Surrogate-model predictions:

PbHfGe₂O₇ (C2) / ML-r²SCAN shifted to the HSE06 gap+SOC / refractive index along the c axis at 589 nm: 2.02
NbMg₂P₂ (P3̄m1) / ML-r2SCAN / E: 109 GPa
MgPb₃Y₄ (Pm3̄m) / ML-r2SCAN / average volume per atom: 28.2 Å^3/atom
S₄NiPt₃ (Immm) / ML-r2SCAN / spin polarization P at the Fermi energy: 14 %
AcCaZn2 (Pmc21) / ML-r2SCAN / volume-normalized absorption cross section of a small nanosphere in water (400–700 nm): 25.5 μm²/μm³
Y2AuAg (Fmmm) / ML-r2SCAN / ⟨ε_2^inter⟩ (800–2500 nm): 33.5
Na₂Ni₂ErO₆ (C2/m) / ML-r²SCAN+U / ΔE to next VB (same spin): 0.295 eV
Y₂O₂(O₂) (C2/m), (001) surface plane / ML-r2SCAN / predicted surface gap: 4.23 eV
Ca₂PdHfB₂ (P4̄m2) / ML-r2SCAN / mass per unit volume: 5.38 g cm⁻³
Sr₃La₄Sc₂₁Al₁₂Ge₄ (P6̄m2) / ML-r2SCAN / solar absorptance of an opaque sample: 44.8 %
La3Y3AlIn3NiS16 (R3m) / ML-r²SCAN and HSE06 / piezoelectric stress coefficient e_33 maximized over crystal orientation: 0.71 C/m²
Ca₂Pd₃AuZn₄ (P4̄m2) / ML-r2SCAN / best-axis ρλ: 13.6 ×10⁻¹⁶ Ω m²
GaSeO₄ (P2₁/m), at 300 K / ML-r²SCAN+U / percent of heat-carrying phonon scattering due to four-phonon processes: 9.4
La₅CoAu₂N (Cmc2₁) / ML-r2SCAN / saturation magnetisation μ_0M_s: 0.018 T
BaZn₁₁Al (C2/m) / ML-r2SCAN / ε_2^inter(3 eV): 11.1
Cd(VO)₂(NbO₄)₂ (Fdd2) / ML-r²SCAN+U and HSE06 / infrared intensity I_IR of the strongest IR-active phonon: 3748 km/mol
LiMgAl₂ (P3m1) / ML-r2SCAN / light transmittance τ_v of a 10 nm layer: 10.9 %
Sr9TiMnTc (P4/mmm) / ML-r2SCAN / SOC-corrected cohesive energy: 2.40 eV per atom
SrPdSn (Pnma) / ML-r2SCAN / ε_2^inter(5 eV): 5.44
manganese(II) pyrovanadate (C2/m) / ML-r²SCAN+U shifted to the HSE06 gap / direct-transition absorption onset at α = 10 × 10⁴ cm⁻¹: 2.46 eV
NaMg2CuH8 (P-3m1) / ML-r²SCAN shifted to the HSE06 gap / Abbe number (ν_d): 12.8
K₄Hg₃ZnGa₂Al₂Te₁₂ (C2/c) / ML-r2SCAN / E: 26.1 GPa
CuAg₂Ga (P6₃/mmc) / ML-r2SCAN / ε_2^inter(0.5 eV): 61
Ti5AlAs4 (P4/mmm) / ML-r2SCAN / cohesive energy per atom: 4.66 eV per atom